# Estimates from a network trained on simulations for known or invented materials (not calculations)

Task: estimate the ML-r²SCAN result for amorphous Zr55Mg45 oxide (remark: a learned potential made the glass).
Answer: ε(0) 19

Task: estimate the ML-r²SCAN result for a-Se-Si-S-Ge (19 at.% Si, 15 at.% S and 7 at.% Ge, balance Se) (remark: a learned potential made the glass).
Answer: ε(0) 6.0

Q: What does ML-r²SCAN give for amorphous As5S89Se6 (remark: a learned potential made the glass)?
A: The ε(0) is 5.0.

Q: What does ML-r²SCAN give for amorphous germanium gallium oxide (Ge0.7Ga0.3O1.85) (remark: a learned potential made the glass)?
A: The ε(0) is 7.4.

Task: estimate the ML-r²SCAN result for a-Se-As-Ge (38 at.% As and 9 at.% Ge, balance Se) (remark: a learned potential made the glass).
Answer: ε(0) 11

Task: estimate the ML-r²SCAN result for amorphous As56Ca4S40 (remark: a learned potential made the glass).
Answer: ε(0) 11

Task: estimate the ML-r²SCAN result for amorphous hafnium barium titanium oxide (Hf0.5Ba0.34Ti0.16O1.66) (remark: a learned potential made the glass).
Answer: ε(0) 16

Q: What does ML-r²SCAN give for amorphous strontium silicon zirconium oxide (Sr0.47Si0.29Zr0.24O1.53) (remark: a learned potential made the glass)?
A: The ε(0) is 12.

Task: estimate the ML-r²SCAN result for amorphous silicon calcium niobium oxide (Si0.65Ca0.22Nb0.13O1.845) (remark: a learned potential made the glass).
Answer: ε(0) 7.2

Q: What does ML-r²SCAN give for amorphous La69Co31 oxynitride with 6% N (remark: a learned potential made the glass)?
A: The ε(0) is 23.

Task: estimate the ML-r²SCAN result for amorphous silicon boron phosphorus oxide (Si0.6B0.27P0.13O1.93) (remark: a learned potential made the glass).
Answer: ε(0) 3.8

Task: estimate the ML-r²SCAN result for amorphous C46Mg28Hf21Al5 oxide (remark: a learned potential made the glass).
Answer: ε(0) 9

Task: estimate the ML-r²SCAN result for amorphous silicon aluminum yttrium calcium oxide (Si0.38Al0.34Y0.22Ca0.06O1.66) (remark: a learned potential made the glass).
Answer: ε(0) 9

Task: estimate the ML-r²SCAN result for amorphous Ge57Si16Te27 (remark: a learned potential made the glass).
Answer: ε(0) 21

Task: estimate the ML-r²SCAN result for amorphous La73Al27 oxide (remark: a learned potential made the glass).
Answer: ε(0) 22

Task: estimate the ML-r²SCAN result for amorphous Si61Al39 oxynitride with 63% N (remark: a learned potential made the glass).
Answer: ε(0) 8

Task: estimate the ML-r²SCAN result for a-Si30.8Zr5.9O43N20.3 (remark: a learned potential made the glass).
Answer: ε(0) 7.2

Q: What does ML-r²SCAN give for a-Se-Si-Ga (31 at.% Si and 17 at.% Ga, balance Se) (remark: a learned potential made the glass)?
A: The ε(0) is 10.

Task: estimate the ML-r²SCAN result for amorphous Ta73Ti15Ge12 oxide (remark: a learned potential made the glass).
Answer: ε(0) 18

Task: estimate the ML-r²SCAN result for amorphous Si57Zn43 oxide (remark: a learned potential made the glass).
Answer: ε(0) 6.7

Task: estimate the ML-r²SCAN result for amorphous Sn87Ge13 oxide (remark: a learned potential made the glass).
Answer: ε(0) 14

Task: estimate the ML-r²SCAN result for amorphous zinc germanium aluminum oxide (Zn0.54Ge0.35Al0.11O1.405) (remark: a learned potential made the glass).
Answer: ε(0) 11

Task: estimate the ML-r²SCAN result for amorphous Hf95P5 oxide (remark: a learned potential made the glass).
Answer: ε(0) 18

Task: estimate the ML-r²SCAN result for amorphous Y35Mo26Zr25Ag14 oxide (remark: a learned potential made the glass).
Answer: ε(0) 19

Q: What does ML-r²SCAN give for amorphous calcium boron titanium oxide (Ca0.73B0.14Ti0.13O1.2) (remark: a learned potential made the glass)?
A: The ε(0) is 13.

Q: What does ML-r²SCAN give for a-Si22.4Al12.2Ca4.7O46.8N14 (remark: a learned potential made the glass)?
A: The ε(0) is 7.3.

Task: estimate the ML-r²SCAN result for a-Al13Hf12.2Zr11.9O53.5N9.4 (remark: a learned potential made the glass).
Answer: ε(0) 18

Task: estimate the ML-r²SCAN result for amorphous Bi55Si7Se38 (remark: a learned potential made the glass).
Answer: ε(0) 31

Task: estimate the ML-r²SCAN result for amorphous hafnium tantalum yttrium lanthanum oxide (Hf0.46Ta0.25Y0.24La0.05O1.98) (remark: a learned potential made the glass).
Answer: ε(0) 20

Q: What does ML-r²SCAN give for amorphous tantalum barium gallium oxide (Ta0.63Ba0.2Ga0.17O2.03) (remark: a learned potential made the glass)?
A: The ε(0) is 16.

Task: estimate the ML-r²SCAN result for a-Al22.9Ge14.6Hf4.2O31.5N26.9 (remark: a learned potential made the glass).
Answer: ε(0) 11

Q: What does ML-r²SCAN give for a-Zr-Hf-B-O (cation ratio Zr:Hf:B = 80:11:9) (remark: a learned potential made the glass)?
A: The ε(0) is 22.